These calculated values have been blurred a little, so none is exact

Within approximate HSE06, the O_N-V_Si pair in Si2N2O [Cmc21] (remark: O_N–v_Si can rearrange into a lower defect; v_Si can rearrange into a lower defect) is found to have a binding energy in the neutral charge state of 5.28 eV.

Within approximate HSE06, Y substituting for Hf with Ti on the Hf sublattice as its nearest neighbour in hafnon (HfSiO4) is found to have a binding energy (positive if they attract) (Ti_Hf(0) + Y_Hf(-1) → Ti_Hf–Y_Hf(-1)) of -0.04 eV.